Surrogate-model predictions

HfO2 (space group P21/c), In_i in the +1 charge state, monoclinic by surrogate r2SCAN -> hopping barrier for long-range diffusion 2.25 eV
Y3Al5O12 (space group Ia-3d), Cl_O bound to a nearest-neighbour O vacancy, q = +3, garnet by ML-r2SCAN -> diffusion barrier 2.12 eV
cuprite Cu2O, +1 state of diffusing N interstitials by surrogate r2SCAN -> hopping barrier for long-range diffusion 1.05 eV
orthorhombic Si2N2O, Mn interstitial in the +3 charge state by ML-estimated r2SCAN -> hopping barrier for long-range diffusion 0.62 eV
NiSi2, diffusing H interstitials, fluorite-type by ML-predicted r2SCAN -> energy barrier for diffusion (excluding formation) 0.51 eV
GeO2 (space group P3121), migration of interstitial boron, α-quartz, charge +3 by ML-r2SCAN -> activation energy for migration 0.82 eV
SiC, Lu on the C site paired with a C vacancy with charge -2, 3C by ML-predicted HSE06 -> migration barrier 5.25 eV
Pt, Au_Pt + V_Pt complex, fcc by ML-r2SCAN -> diffusion barrier 1.51 eV
Ga2O3, W_Ga bound to a nearest-neighbour Ga vacancy carrying total charge 0, β-phase by ML-r2SCAN -> rate-limiting migration barrier 2.93 eV
WS2 (space group P63/mmc), Cr atom at an interstitial site with charge 0, bulk 2H by ML-estimated r2SCAN -> diffusion barrier 1.12 eV
Ta, vacancy-assisted Mg on Ta sites (with V_Ta), bcc by ML-r2SCAN -> rate-limiting migration barrier 0.78 eV
YF3 (space group Pnma), N(i) [+1], orthorhombic by estimated r2SCAN -> long-range migration barrier 0.86 eV